| compound | space group | functional | estimated band gap [eV] |
|---|---|---|---|
| tetragonal LiCeSbO | P4/nmm | ML-DFT (r2SCAN) | 0.00 |
| rhombohedral KNa2InCl6 | R3 | ML-r2SCAN+rVV10 | 4.44 |